{"compound": "Ce2Mn3Ir3B4 (10-10)", "space_group": "P6/mmm", "method": "ML-DFT-r2SCAN", "surface energy γ [J/m2]": 2.03}
{"compound": "Mn3Se2S (023)", "space_group": "Cmcm", "method": "ML-r²SCAN+rVV10", "surface energy γ [J/m2]": 0.66}